{"compound": "KBa3SiS3", "space_group": "Pban", "system": "(010) surface plane, from the bulk band edges", "method": "ML-HSE06", "ionization energy [eV]": 2.8}
{"compound": "Tl2CaPaTe4", "space_group": "P2/m", "system": "(001) surface, from the bulk band edges", "method": "ML-r2SCAN+rVV10", "ionization energy [eV]": 3.4}
{"compound": "K2CaCr2O8", "space_group": "R-3m", "system": "(01-12) surface, from the bulk band edges", "method": "ML-r²SCAN", "ionization energy [eV]": 7.2}
{"compound": "Sr2ScIO3", "space_group": "Pbca", "system": "(210) surface, from the bulk band edges", "method": "ML-r²SCAN", "ionization energy [eV]": 5.0}
{"compound": "Ca2CrO6", "space_group": "P2_1/c", "system": "(010) surface plane, from the bulk band edges", "method": "ML-r²SCAN", "ionization energy [eV]": 6.6}
{"compound": "Na5Er4Si4O16F", "space_group": "I-4", "system": "(102) surface plane, from the bulk band edges", "method": "ML-HSE06", "remark": "4f levels left out", "ionization energy [eV]": 7.2}
{"compound": "Si2ON2", "space_group": "Cmc21", "system": "(010) surface, from the bulk band edges", "method": "ML-HSE06", "ionization energy [eV]": 7.9}
{"compound": "BaSr3Te4", "space_group": "P4/mmm", "system": "(110) surface, from the bulk band edges", "method": "ML-r2SCAN+rVV10", "ionization energy [eV]": 4.6}
{"compound": "K3NdP2S8", "space_group": "P2_1/c", "system": "(011) surface plane, from the bulk band edges", "method": "ML-HSE06", "remark": "4f levels left out", "ionization energy [eV]": 5.5}
{"compound": "BaCo2CaO5", "space_group": "Immm", "system": "(100) surface plane, from the bulk band edges", "method": "ML-r2SCAN+U", "ionization energy [eV]": 4.3}
{"compound": "HfTiO4", "space_group": "P2/c", "system": "(11-1) surface, from the bulk band edges", "method": "ML-HSE06", "ionization energy [eV]": 8.4}
{"compound": "YInTeO6", "space_group": "P-31c", "system": "(10-12) surface plane, from the bulk band edges", "method": "ML-HSE06", "ionization energy [eV]": 8.5}
{"compound": "CdZn2Te3", "space_group": "Cc", "system": "(010) surface, from the bulk band edges", "method": "ML-HSE06", "ionization energy [eV]": 5.6}
{"compound": "NaCd2GaO4", "space_group": "I-42m", "system": "(001) surface, from the bulk band edges", "method": "ML-HSE06", "ionization energy [eV]": 5.7}
{"compound": "TeO2", "space_group": "P4_32_12", "system": "(001) surface plane, from the bulk band edges", "method": "ML-HSE06", "ionization energy [eV]": 6.6}
{"compound": "CoO", "space_group": "Fm-3m", "system": "(210) surface plane, from the bulk band edges", "method": "ML-r2SCAN+U", "ionization energy [eV]": 5.0}
{"compound": "palmierite-type Sr3(VO4)2", "system": "(0001) surface plane, from the bulk band edges", "method": "ML-HSE06", "ionization energy [eV]": 5.5}
{"compound": "Rb2SiAsS4", "space_group": "I-4", "system": "(312) surface plane, from the bulk band edges", "method": "ML-HSE06", "ionization energy [eV]": 4.9}
{"compound": "Li8Sb2Po", "space_group": "Immm", "system": "(031) surface, from the bulk band edges", "method": "ML-HSE06", "ionization energy [eV]": 3.6}
{"compound": "Ba2ScPaO6", "space_group": "P1", "system": "(112) surface plane, from the bulk band edges", "method": "ML-HSE06", "ionization energy [eV]": 6.6}
{"compound": "CuGeF6", "space_group": "P-1", "system": "(010) surface, from the bulk band edges", "method": "ML-HSE06", "ionization energy [eV]": 10.5}
{"compound": "C18H20Cu2I2N2O4S2", "space_group": "P-1", "system": "(1-11) surface plane, from the bulk band edges", "method": "ML-r2SCAN+rVV10", "ionization energy [eV]": 4.9}
{"compound": "Ca2Cr2SiO7", "space_group": "P2_1", "system": "(100) surface plane, from the bulk band edges", "method": "ML-HSE06", "ionization energy [eV]": 4.6}
{"compound": "Sr3MgPtO6", "space_group": "R-3c", "system": "(0001) surface plane, from the bulk band edges", "method": "ML-HSE06", "ionization energy [eV]": 4.9}